Surrogate-model predictions

compound & theory & remark & work of separation [J/m²] \\
\hline
P21/m Pt6Si5(001) on C2/c Pd5B2(100) & ML-estimated r2SCAN+rVV10 & - & 3.41 \\
Co(0001) on CaWO₄(112) (scheelite structure) & ML-estimated r2SCAN+rVV10 & this method failed a lab check: a work of adhesion's change between two substrates & 0.83 \\
NbPd₃(101) (I4/mmm)/IrO₂(101) (P4₂/mnm) junction & ML-estimated r2SCAN+rVV10 & - & 5.43 \\
Fe₃Al(110) (Fm3̄m)/Ta₂Te₃(201̄) (C2/m) junction & ML-estimated r2SCAN+rVV10 & - & 1.02 \\
SrZrO₃(001) (Pnma)/CsGeI₃(112̄0) (R3m) junction & ML-estimated r2SCAN+rVV10 & - & 0.95 \\
P-3m1 SiTe2(0001) on Fm-3m Rh(111) & ML-estimated r2SCAN+rVV10 & - & 2.16 \\
LaTe(100) (Fm3̄m)/Ru(0001) (P6₃/mmc) junction & ML-estimated r2SCAN+rVV10 & - & 2.31 \\
Pd₂B(101) (Pnnm)/WC(101̄1) (P6̄m2) junction & ML-estimated r2SCAN+rVV10 & - & 3.68 \\
B₁₃C₂(011̄2) (R3̄m)/Bi₂GeO₅(110) (Cmc2₁) junction & ML-estimated r2SCAN+rVV10 & this method failed a lab check: work of separation & 1.92 \\
Ta(110) (Im3̄m)/NaYS₂(101̄4) (R3̄m) junction & ML-estimated r2SCAN+rVV10 & this method failed a lab check: work of separation & 1.43 \\
ZnO(101̄0) (P6₃mc)/MgSiN₂(100) (Pna2₁) junction & ML-estimated r2SCAN+rVV10 & - & 3.6 \\
CoPt(101) (P4/mmm)/TiC(100) (Fm3̄m) junction & ML-estimated r2SCAN+rVV10 & - & 2.68 \\
Tm(0001) (P6₃/mmc)/ZrGe(001) (Pnma) junction & ML-estimated r2SCAN+rVV10 & - & 2.79 \\
CoAl(110) (Pm3̄m)/V₃Si(100) (Pm3̄n) junction & ML-estimated r2SCAN+rVV10 & - & 4.24 \\
ZrSiS(001) (P4/nmm)/BaO(100) (Fm3̄m) junction & ML-estimated r2SCAN+rVV10 & this method failed a lab check: work of separation & 0.51 \\
La(0001) (P6₃/mmc)/ZrO₂(101) (P4₂/nmc) junction & ML-estimated r2SCAN+rVV10 & this method failed a lab check: work of separation & 1.75 \\
Li(111) (Im3̄m)/Pd₃B(010) (Pnma) junction & ML-estimated r2SCAN+rVV10 & - & 2.94 \\
Tl(101̄0) (P6₃/mmc)/NbIr₃(110) (Pm3̄m) junction & ML-estimated r2SCAN+rVV10 & - & 2.75 \\
KDyS₂(0001) (R3̄m)/KAuO₂(001) (Pmmm) junction & ML-estimated r2SCAN+rVV10 & - & 0.84 \\
Y(0001) on CaWO₄(112) (scheelite structure) & ML-estimated r2SCAN+rVV10 & this method failed a lab check: a work of adhesion's change between two substrates & 1.77 \\
Pt(111) (Fm3̄m)/Co₂MnSn(100) (Fm3̄m) junction & ML-estimated r2SCAN+rVV10 & - & 4.73 \\
Sc(0001) on YF₃(010) (β-YF3 structure) & ML-estimated r2SCAN+rVV10 & this method failed a lab check: a work of adhesion's change between two substrates & 1 \\
Sn(110) (I4₁/amd)/YF₃(010) (Pnma) junction & ML-estimated r2SCAN+rVV10 & this method failed a lab check: work of separation & 0.28 \\
Co₂B(101) (I4/mcm)/Mo₃Ga(100) (Pm3̄n) junction & ML-estimated r2SCAN+rVV10 & - & 4.51 \\
HoTl(111) (Pm3̄m)/NdCd(110) (Pm3̄m) junction & ML-estimated r2SCAN+rVV10 & - & 1.92 \\
Pd₅B₂(100) (C2/c)/W₅Si₃(101) (I4/mcm) junction & ML-estimated r2SCAN+rVV10 & - & 4.02 \\
P6/mmm SrPd5(11-21) on I4/mmm HfH2(101) & ML-estimated r2SCAN+rVV10 & - & 2.93 \\
NbRh₃(111) (Pm3̄m)/Si(100) (Fd3̄m) junction & ML-estimated r2SCAN+rVV10 & this method failed a lab check: work of separation & 3.74 \\
ThRh₃(110) (Pm3̄m)/MgAu(110) (Pm3̄m) junction & ML-estimated r2SCAN+rVV10 & - & 3.17 \\
AgMg(110) on K-terminated KMgF₃(001) (cubic perovskite structure) & ML-estimated r2SCAN+rVV10 & this method failed a lab check: a work of adhesion's change between two substrates & 0.32 \\
P63/mmc Ta2AlC(0001) on F-43m ZnSe(111)B & ML-estimated r2SCAN+rVV10 & this method failed a lab check: work of separation & 2.76 \\
CuAu(101) on Y-terminated YB₂(112̄1) (aluminium diboride structure) & ML-estimated r2SCAN+rVV10 & this method has passed no lab check, and failed one on pairs that react & 2.51 \\